Within ML-r²SCAN+rVV10, the tetragonal PrOBr (001)/trigonal Si3N4 (10-10) interface (remark: this method failed a lab check) is found to have an ideal work of separation of 0.56 J m-2.
the cubic Au (111)/tetragonal CaZnF4 (001) interface was studied in ML-r²SCAN+rVV10 (remark: this method failed a lab check), where its ideal work of separation equals 0.43 J m-2.